1. TbCe3Ir2 [Fmm2]: ML-r2SCAN r2SCAN plasma frequency 1.81 eV
2. TiW₂MnB₄ [Pmm2, No. 25]: ML-r2SCAN plasma frequency 3.70 eV
3. ScNiZn11 [C2/m]: ML-r2SCAN plasma frequency 5.13 eV
4. Sr₄Zn₈In₄Ag₂Pt₇ [P3m1, No. 156]: ML-r2SCAN plasma frequency 4.33 eV
5. Ba₂LaAl₃Sn₆Au₃ [P-4m2, No. 115]: ML-r2SCAN plasma frequency 3.72 eV
6. Ba₃C₆F₅ [P6₃/mmc, No. 194]: ML-r2SCAN plasma frequency 2.99 eV
7. Zr₄Ni [I4/m, No. 87]: ML-r2SCAN plasma frequency 3.54 eV
8. Ca₂ReC₂ [Pnma, No. 62]: ML-r2SCAN r2SCAN plasma frequency 2.06 eV
9. Sc₆Co₃Mo₄Pt₃C₆ [P4/mmm, No. 123]: ML-r2SCAN plasma frequency 2.53 eV
10. Ba₉Ti₂₉V₂₂In₆ [Pmmm, No. 47]: ML-r2SCAN plasma frequency 1.54 eV
11. Nd₅ScP₆ [C2/m, No. 12]: ML-r2SCAN plasma frequency 1.39 eV
12. CaIn₆Sn [Cmmm, No. 65]: ML-r2SCAN plasma frequency 6.63 eV
13. FeCoAl4 [P4/mmm]: ML-r2SCAN plasma frequency 2.98 eV
14. Pd₄Ag₄Cu [P4₂mc, No. 105]: ML-r2SCAN plasma frequency 5.88 eV
15. Ti₂Mo₆Mn [C2/m, No. 12]: ML-r2SCAN plasma frequency 3.52 eV
16. V9Fe3Al4 [Pm]: ML-r2SCAN plasma frequency 1.69 eV
17. ZrNiZnIn [F-43m, No. 216]: ML-r2SCAN plasma frequency 4.86 eV
18. La₂In₆PtN [Cmce, No. 64]: ML-r2SCAN plasma frequency 3.15 eV
19. Zr2CoZn [P4/mmm]: ML-r2SCAN plasma frequency 3.03 eV
20. Sr₁₆LiCo₂Cu₄Ag [P4/mmm, No. 123]: ML-r2SCAN plasma frequency 1.80 eV
21. Ni₂CuBi₄ [Cmcm, No. 63]: ML-r2SCAN+rVV10 plasma frequency 3.89 eV
22. Cu₂AsS₃ [Cmc2₁, No. 36]: ML-r2SCAN plasma frequency 2.06 eV
23. LiNb₃Te₃S₃ [P2₁/m, No. 11]: ML-r2SCAN plasma frequency 1.98 eV
24. TaVNi₂B₂ [Pmn2₁, No. 31]: ML-r2SCAN plasma frequency 2.30 eV
25. Rh₂La₅ [C2/m, No. 12]: ML-r2SCAN plasma frequency 2.24 eV
26. ScVRu₂ [Fm-3m, No. 225]: ML-r2SCAN plasma frequency 2.81 eV
27. Tb₅Zn₃ [P-4m2, No. 115]: ML-r2SCAN+rVV10 plasma frequency 2.06 eV
28. Nb₅Mo₂Ir [I4/mmm, No. 139]: ML-r2SCAN plasma frequency 5.43 eV
29. Sr₆Zr₂OBr [P2₁/c, No. 14]: ML-r2SCAN+rVV10 plasma frequency 1.30 eV
30. YCuSiSnRh [I-4m2, No. 119]: ML-r2SCAN plasma frequency 4.94 eV
31. Y4PtSe3 [Cmmm]: ML-r2SCAN plasma frequency 2.69 eV
32. HgCr₂Ir₅ [Fmm2, No. 42]: ML-r2SCAN plasma frequency 3.40 eV